Approximate values from a learned model for possibly hypothetical materials (not first-principles results).

With ML-r²SCAN+rVV10, we obtain for monoclinic potassium sodium uranium telluride K2NaUTe4 [No. 10] a predicted band gap of 0.52 eV. Calculations on the Cd0.125Mg0.875Se/In0.5Ga0.5As interface, strained to In0.4375Al0.5625As (001) with ML-HSE06+SOC (remark: this method failed a lab check) yield an electron barrier from the first layer into the second of -0.82 eV. With ML-DD-RSH-CAM, we obtain for a native O interstitial in orthorhombic distrontium titanate (Sr2TiO4) [No. 70] (remark: further charges may be stable) a transition level above valence band (+1/0) of 1.78 eV. Calculations on the In(101)/TeO3(01-12) interface with ML-r²SCAN+rVV10 (remark: this method failed a lab check) yield a work of separation of 3.37 J/m².